{"compound": "triclinic VTe2Pd3S3", "space_group": "P-1, no. 2", "method": "ML-r²SCAN", "Young's modulus [GPa]": 37.6}
{"compound": "orthorhombic Ge5Te4O", "space_group": "Imm2, no. 44", "method": "ML-r2SCAN+rVV10 shifted to the HSE06 gap", "onset of direct absorption at 1 per μm [eV]": 0.76}